All values below are estimates from a machine-learned model of what the named method would give, not calculations or measurements. Some random noise has been added.

Here the binding energy of the complex (neutral defects, energy cost of separating the pair) for a fluorine vacancy defect adjacent to a lanthanum-on-calcium substitution in fluorite CaF2 is given by ML-estimated HSE as -0.88 eV.
For the binding energy of the complex (neutral pair from neutral constituents, positive means attraction) of the V_As–Sb_As complex in zinc-blende BAs, ML-estimated HSE yields 0.8 eV.
When the Fe_i-C_O complex in Si2N2O (Cmc2_1) is treated with ML-estimated HSE, the binding energy E_b (neutral defects, energy cost of separating the pair) is 5.1 eV.
The ML-estimated HSE E_b for neutral defects (energy cost of separating the pair) for an interstitial Nb atom next to an interstitial Pt atom (Nb(i)–Pt(i)) in rutile SnO2 (P4_2/mnm) is 1.1 eV.
System: a pair of adjacent defects in 1L MoTe2 comprising an extra carbon atom on the monolayer and the antimony-on-Mo substitution; functional: ML-estimated HSE; binding energy (separated minus paired, all defects neutral): 1.07 eV.
The complex binding energy (neutral pair from neutral constituents, energy cost of separating the pair) obtained with ML-estimated HSE for the manganese–nitrogen complex (Mn_i–N_O) in anatase TiO2 (I4_1/amd) is 2.6 eV.
Checked the ML-estimated HSE binding energy (positive if they attract) (between neutral defects) for a nearest-neighbor Cd$_\text{Zn}$–Si$_\text{Se}$ pair in ZnSe (zinc(II) selenide) and got 0.73 eV.
Estimated neutral-pair binding energy for the 1NN complex of a single magnesium atom replacing W with one silicon atom in place of a host S atom in 1L WS2 (ML-estimated HSE): 1.3 eV.
[ML-estimated HSE] The binding energy of the complex for neutral pair from neutral constituents (positive = bound) for germanium incorporated on the lanthanum sublattice next to magnesium incorporated on the lanthanum sublattice (Ge_La–Mg_La) in A-lanthanum oxide is 3.5 eV.
Evaluating the E_bind for neutral pair from neutral constituents (isolated defects minus complex) for As on F's site next to interstitial Hf in CaF2 (Fm-3m) with ML-estimated HSE gives about 6.6 eV.
In ML-estimated HSE, the defect binding energy (pair and separate parts all uncharged, positive means bound) associated with a single selenium atom replacing Mo in the first coordination shell of an adsorbed hydrogen atom in 1L MoTe2 is 0.88 eV.
For an extra palladium atom on the monolayer directly beside tantalum substituting for Mo in 1L MoS2, the ML-estimated HSE neutral-pair binding energy (positive when the pair is more stable than its separate neutral parts) is about 2.1 eV.
The ML-estimated HSE data give the association energy for neutral defects (positive if bound) for Ca on the Sc site neighboring Al in an interstitial position in cubic Sc2O3 (Ia-3, #206) as 5.7 eV.
Entry for one sodium atom adsorbed on the sheet and gold on the Mo sublattice on neighbouring sites in 1L MoS2: ML-estimated HSE pair binding energy (energy of the isolated neutral defects minus that of the neutral pair) = about 1.82 eV.
With ML-estimated HSE, the association energy for neutral defects (isolated defects minus complex) for a phosphorus dopant on an oxygen site paired with a silicon dopant on an oxygen site (P(O)–Si(O)) in monoclinic IGZO (InGaZnO4) (#10, long-range-ordered alloy) is 2.1 eV.
We report the ML-estimated HSE pair binding strength (energy by which the neutral pair lies below its separate neutral constituents) for a complex of beryllium at a site normally held by Te and a single fluorine atom replacing Mo at nearest-neighbour separation in 1L MoTe2 as 3.9 eV.
